Neural-network predictions for materials that may not exist

Crystal & Space group & Theory & Remark & top zone-centre optical mode [cm⁻¹] \\
\hline
orthorhombic Re$_{6}$NaPO$_{23}$ & Pbcm, no. 57 & ML-DFT (r2SCAN) & without LO-TO splitting & 1151 \\